Estimates from a network trained on simulations for materials that may not exist (not calculations):

[ML-r2SCAN meta-GGA] amorphous Ge50Al50 oxynitride with 39% N (remark: a learned potential made the glass): estimated bandgap energy with band tails included = 2.8 eV
[ML-r²SCAN+D3] glassy Ge0.16Sb0.26S0.58 (remark: a learned potential made the glass): estimated gap without tail states = 1.9 eV
[ML-r2SCAN meta-GGA] amorphous Si96Al4 oxide (remark: a learned potential made the glass): estimated bandgap energy with band tails included = 5.2 eV
[ML-HSE06 hybrid DFT] glassy Ge0.38As0.44Te0.18 (remark: a learned potential made the glass): estimated gap without tail states = 1.4 eV